Within ML-r²SCAN+rVV10, Li2TeS2(021) (Cmc2_1) (from the bulk band edges) is found to have an ionization potential of 5.2 eV. Within ML-hybrid DFT (HSE06), CaSrP3O2N5(001) (P2_1/c) (from the bulk band edges) is found to have an ionization potential of 6.0 eV. The (110) surface of LuAl4Bi3O12 (Pmc21) (from the bulk band edges) was studied in ML-DFT (r2SCAN), where its ionization potential equals 6.3 eV. Within ML-hybrid DFT (HSE06), zinc monoxide(21-30) (P6_3mc) (from the bulk band edges) is found to have an ionization potential of 6.9 eV. Sn3SiO5(21-31) (P-6) (from the bulk band edges) was studied in ML-hybrid DFT (HSE06), where its ionization potential equals 5.5 eV. Within ML-hybrid DFT (HSE06), CoPb3Sb2O9(10-10) (P6_3/mmc) (from the bulk band edges) is found to have an ionization potential of 6.0 eV. Within ML-hybrid DFT (HSE06), Au4RbCs3(0001) (P6_3/mmc) (from the bulk band edges) is found to have an ionization potential of 2.7 eV. NpY2K2S6(31-1) (C2/m) (from the bulk band edges) was studied in ML-DFT (r2SCAN), where its ionization potential equals 5.0 eV.